# Estimates from a network trained on simulations for materials that may not exist

silver tetrafluoroaurate (112) deposited on barium hydride bromide (101), fit 4 / ML-r²SCAN+rVV10 with HSE06 band edges / valence offset (film less substrate): -0.80 eV
Fm-3m Xe(100) on F-43m GaSb(110) / ML-r²SCAN+rVV10 with HSE06 band edges / valence offset (film less substrate): -3.64 eV